Surrogate-model predictions

Crystal & Method & Remark & Work of separation W$_{sep}$ [J/m^2] \\
\hline
tetragonal SmSF(001) covered by tetragonal Pd$_{4}$Se(100) & ML-estimated r2SCAN+rVV10 & this method failed a lab check: work of separation & 1.7 \\
cubic ZnTe(100) covered by tetragonal Mn$_{2}$Au(001) & ML-estimated r2SCAN+rVV10 & this method failed a lab check: work of separation & 1.41 \\
hexagonal K$_{3}$Sb(0001) covered by cubic LaB$_{6}$(111) & ML-estimated r2SCAN+rVV10 & this method failed a lab check: work of separation & 0.97 \\
trigonal Pd$_{3}$P$_{2}$S$_{8}$(0001) covered by orthorhombic Ag$_{2}$SO$_{4}$(001) & ML-estimated r2SCAN+rVV10 & - & 0.33 \\
trigonal Te(10-10) covered by orthorhombic RuAl$_{2}$(111) & ML-estimated r2SCAN+rVV10 & - & 1.68 \\
cubic RbCl(110) covered by tetragonal ZrSiS(001) & ML-estimated r2SCAN+rVV10 & this method failed a lab check: work of separation & 0.24 \\
Pd(001) on Si3N4(0001) (α-silicon nitride structure) & ML-estimated r2SCAN+rVV10 & this method failed its lab check & 2.14 \\
P42/mnm CoF2(100) on F-43m GaN(100) & ML-estimated r2SCAN+rVV10 & - & 2.47 \\
hexagonal Ti$_{2}$InN(0001) covered by hexagonal Ti$_{3}$Al(20-21) & ML-estimated r2SCAN+rVV10 & - & 4.45 \\
cubic YPtSb(110) covered by rhombohedral CdCl$_{2}$(0001) & ML-estimated r2SCAN+rVV10 & - & 0.45 \\
orthorhombic BeSiN$_{2}$(010) covered by orthorhombic TiSi(210) & ML-estimated r2SCAN+rVV10 & this method failed a lab check: work of separation & 2.01 \\
orthorhombic NiGe(001) covered by cubic Th(110) & ML-estimated r2SCAN+rVV10 & - & 3.04 \\
tetragonal MgSiAs$_{2}$(001) covered by cubic Au(111) & ML-estimated r2SCAN+rVV10 & this method failed a lab check: work of separation & 1.56 \\
Immm Nb3B4(001) on Pm-3m NbRh3(110) & ML-estimated r2SCAN+rVV10 & - & 5.2 \\
Pnma Ir2Si(001) on Fm-3m LiF(100) & ML-estimated r2SCAN+rVV10 & this method failed a lab check: work of separation & 0.33 \\
rhombohedral InF$_{3}$(0001) covered by tetragonal BiOF(001) & ML-estimated r2SCAN+rVV10 & - & 0.45 \\
tugarinovite-type MoO$_{2}$(100)–Ga(010) interface & ML-estimated r2SCAN+rVV10 & this method has passed no lab check, and failed one on pairs that react & 1.37 \\
I4/mmm Ba4Sb2O(101) on P4/mbm RbAlF4(100) & ML-estimated r2SCAN+rVV10 & - & 0.48 \\
F-43m ZnTe(111)B on P-3m1 TiS2(0001) & ML-estimated r2SCAN+rVV10 & - & 0.31 \\
trigonal Li$_{2}$CeP$_{2}$(10-11) covered by cubic Xe(110) & ML-estimated r2SCAN+rVV10 & - & 0.16 \\
CuAu(101) on C(110) (diamond structure) & ML-estimated r2SCAN+rVV10 & this method failed its lab check & 2.49 \\
P4mm BaTiO3(110) on P4/nmm PrOBr(001) & ML-estimated r2SCAN+rVV10 & - & 0.52 \\
P63/mmc TiSe(10-10) on Fm-3m TiC(100) & ML-estimated r2SCAN+rVV10 & - & 0.94 \\
tetragonal CdZnTe$_{2}$(001) [zincblende (100)] covered by tetragonal FePd(001) & ML-estimated r2SCAN+rVV10 & this method failed a lab check: work of separation & 1.83 \\